Machine-learning estimates, not calculations

silicon, nearest-neighbor pair of a Co interstitial and Te in place of one Si atom by ML-HSE06 (remark: shallow levels aren't counted) → transition level above valence band (+2/+1) 0.33 eV
HfZrO4 (Pc), Cd on Hf's site next to Sc on Zr's site, an ordered alloy by surrogate HSE06 (remark: shallow levels aren't counted) → transition level above valence band (0/-1) 0.94 eV
HfO2 (Pca21), La_Hf-Si_O complex by ML-estimated HSE06 → association energy for La_Hf(-1) + Si_O(+4) → La_Hf–Si_O(+3) 1.32 eV
beta-SiC, Al at a Si site paired with In substituting for C by surrogate HSE06 → binding energy (attraction positive) for Al_Si(-1) + In_C(0) → Al_Si–In_C(-1) 0.38 eV